# Values estimated by a neural network

ML-r2SCAN run on Pt2Ga3Si (Pn-3m), (111) surface finished: WF = 4.53 eV
ML-r2SCAN run on Sc8FeNi3Ir4 (Pmm2, no. 25) finished: plasma frequency ω_p = 3.37 eV
ML-r2SCAN run on CaMgZn2Si2 (I41/a) finished: bulk modulus B = 67 GPa
ML-r²SCAN+rVV10 run on Nd12TeSe15S2 (P212121, no. 19), 300 K finished: lattice thermal conductivity κ_pure of isotopically pure material = 1.03 W m⁻¹ K⁻¹